Estimated by a model fitted to DFT

formula; space group; system; method; migration barrier [eV]
carbon; Fd-3m, cubic; diffusion of interstitial zinc, diamond-cubic, q = +2; surrogate r2SCAN; 1.17
silicon carbide; P63mc, hexagonal; diffusion of interstitial manganese, 4H, q = +3; estimated HSE06; 2.8
zinc sulfide; F-43m, cubic; silicon–vacancy pair moving on the zinc sublattice, zinc-blende, q = -2; ML-predicted r2SCAN; 1.76
ZrO2; P21/c; N migration by the interstitial mechanism, monoclinic, charge -1; ML-predicted r2SCAN; 2
gallium arsenide; -; diffusion of interstitial zirconium, q = 0; surrogate r2SCAN; 1.54
silicon; -; tungsten–vacancy pair moving on the silicon sublattice, q = +2; ML-r2SCAN; 2.09
silica; P3221, trigonal; diffusion of interstitial fluorine, α-quartz, q = +1; surrogate HSE06; 1.56
beryllium oxide; P63mc, hexagonal; diffusion of interstitial arsenic, wurtzite, q = 0; ML-estimated HSE06; 1.21
YOF; R-3m; Ta migration by the interstitial mechanism, rhombohedral, charge +5; ML-estimated r2SCAN; 2.65
BN; F-43m; Be migration by the interstitial mechanism, zinc-blende, charge +2; ML-predicted r2SCAN; 1.19
As2 Ga1 In1; P-4m2, tetragonal; diffusion of interstitial hydrogen, ordered zinc-blende, q = -1; ML-predicted r2SCAN; 0.73
IGZO; P2/m, monoclinic; diffusion of interstitial manganese, ordered crystalline, q = +1; surrogate r2SCAN; 0.52
germanium; -; iron–vacancy pair moving on the germanium sublattice, q = +1; surrogate r2SCAN; 0.9
gold; -; bismuth–vacancy pair moving on the gold sublattice; surrogate r2SCAN; 1.15
indium oxide; Ia-3, cubic; diffusion of interstitial phosphorus, bixbyite, q = +3; ML-estimated r2SCAN; 1.47
nickel disilicide; Fm-3m, cubic; diffusion of interstitial fluorine, fluorite-type; ML-estimated r2SCAN; 0.71
zirconium silicate; I41/amd, tetragonal; sulfur–vacancy pair moving on the oxygen sublattice, zircon-type, q = +2; ML-r2SCAN; 2.34
zirconium nitride; Fm-3m, cubic; ruthenium–vacancy pair moving on the nitrogen sublattice, rock-salt; surrogate r2SCAN; 4
gallium antimonide; -; diffusion of interstitial silicon, q = +2; ML-r2SCAN; 1.08
CaF2; Fm-3m; Sn migration by the interstitial mechanism, fluorite-type, charge +2; ML-estimated r2SCAN; 1.68